Estimates, from a fitted model

Table. ML-estimated band gap [eV].
ZnIn2Se3.09Te0.91 1.71
CoK2O4 1.39
Mn0.05Mg0.95SiO3 5.97
CeCu3Fe4S12 0.22
S4Y2Zn 2.78
Nb0.99Y0.01O0.89N 2.15
RbZn2Au0.05Al0.95Cl2O3 5.66
Ba2NaI0.8H0.2O6 3.41
MgO3Pd2 0.89
AsHg2SbSe5 1.47
Sr3Ta2ZnO9 4.47
TlSb3As2S7.3Se0.7 1.62
Ni0.2Cu0.8F2 3.78
BeIn2S4 2.77
SrTe0.8S0.2 (Fm-3m) 3.48
Li2Nd2V4Fe2O17 1.85
Co0.5Mn0.5O2H2 3.22
Zn0.51Co0.49O (Fm-3m) 2.88
B0.4Fe0.6AsO4 3.07
MoNiS4 (P2/c) 0.60
MoSe7TeZn2 1.48
Na2CaCe4V4S18 1.22
Zn1.94Cr0.06NCl 2.95
B3BaI7O9 2.45